Approximate values from a learned model for known or invented materials (not first-principles results)

Q: What does ML-r2SCAN give for Ho2Ni3Zn6 (Cmmm)?
A: The lightness (L*) is 83.2.